Approximate values from a learned model:

When LaZn2Al2 (space group I4/mmm) is calculated with ML-r2SCAN, the phonon-limited resistivity at 300 K is 13.8 μΩ cm.
When amorphous Ge33Si19Se40Te8 is calculated with ML-r2SCAN+D3 (remark: a learned potential made the glass), the predicted gap without tail states is 1.44 eV.
When Sr2BiSnO6 (space group P21/c) is calculated with ML-r2SCAN, the bulk modulus is 135 GPa.
We ran ML-r2SCAN+rVV10 with HSE06 band edges on t-ZrO2(101) grown on GaP(110) and found that its valence offset (film less substrate) is -3.18 eV.
We ran ML-r2SCAN+rVV10 on In14H11IN2O (space group P-1) and found that its predicted band gap is 0.06 eV.
We ran ML-r2SCAN+rVV10 with HSE06 band edges on monolayer WSe2 on TiN(100) (remark: this method failed a lab check) and found that its electron barrier is 0.20 eV.
When LaRuGaNi2 (space group Pmn21) is calculated with ML-r2SCAN, the plasma frequency is 2.60 eV.
When amorphous Pb73Si27 oxide is calculated with ML-r2SCAN+rVV10 (remark: a learned potential made the glass), the Young's modulus is 35.8 GPa.
When RhBi2 on GaN(10-10) is calculated with ML-r2SCAN with HSE06 band edges (remark: this method failed a lab check), the electron barrier is 1.33 eV.
We ran ML-r2SCAN on HfOs on SiGe(110) and found that its interface energy is 1.00 J/m².
When FeRu4Ga3 (space group P4/mmm) is calculated with ML-r2SCAN, the plasma frequency is 4.35 eV.
When CsNa(YF4)2 (space group R-3) is calculated with ML-r2SCAN, the hole mass is 18.3 m_e.
We ran ML-r2SCAN+rVV10 on amorphous Ta52Hf39Al9 oxide (remark: a learned potential made the glass) and found that its Young's modulus is 113 GPa.
When Sr8As5Br (space group I-4) is calculated with ML-HSE06, the predicted band gap is 1.96 eV.
We ran ML-r2SCAN on the Sc2Co3Si2Rh (001) surface (space group P4/mmm) and found that its work function is 2.89 eV.
When CaMgS2 (space group P4/mmm) is calculated with ML-r2SCAN+rVV10, quasi-harmonic to first order, the mean linear thermal expansion at 300 K by r2SCAN is 17.1 10⁻⁶/K.
We ran ML-HSE06 with spin–orbit coupling on the Al0.8125Ga0.1875As0.25P0.75–Hg0.0625Mg0.9375S0.5625Se0.4375 heterointerface on GaAs(110) (remark: this method failed a lab check) and found that its electron barrier from the first layer into the second is 0.00 eV.
When Ag8CuZn2 (space group C2/m) is calculated with ML-r2SCAN, the plasma frequency is 7.99 eV.
When Hg2Po3P (space group P21) is calculated with ML-r2SCAN, the predicted band gap is 0.00 eV.
When the Bi(0001)–YVO4(110) interface is calculated with ML-r2SCAN+rVV10 (remark: this method failed a lab check), the work of separation is 0.27 J/m².
We ran ML-r2SCAN on Au8ZnSn2 (space group C2/m) and found that its plasma frequency is 5.78 eV.
We ran ML-DD-RSH-CAM on fluorine replacing selenium (F_Se) in GeAsSe (space group C2/m) (remark: further charges may be stable) and found that its transition level above valence band (0/-1) is 0.69 eV.
We ran ML-r2SCAN on a dilute solid solution of gallium in Al and found that its heat of solution from its element is 0.30 eV.
We ran ML-HSE06 on glassy magnesium germanium lanthanum oxide (Ge/(Mg+Ge+La) = 0.35, La/(Mg+Ge+La) = 0.06) (remark: a learned potential made the glass) and found that its predicted gap with tail states is 4.71 eV.